Estimated by a model fitted to DFT

Within ML-r2SCAN+rVV10, Sm(0001) (P6_3/mmc)/MoTe2(0001) (P6_3/mmc) (remark: this method failed a lab check: work of separation) is found to have a work of separation W_sep of 1.68 J/m2.
Co(110) (Fm-3m)/Cr2AlC(10-10) (P6_3/mmc) was studied in ML-r2SCAN+rVV10, where its work of separation W_sep equals 2.61 J/m2.